Surrogate-model predictions

* R-3m TlErS2(0001) on Immm Sr2PdO3(101): ML-r2SCAN+rVV10 work of separation W$_{sep}$ 0.8 J/m2
* niobium(110) (Im-3m) covered by diiron boride (211) (I4/mcm): ML-r2SCAN+rVV10 work of separation W$_{sep}$ 5 J/m2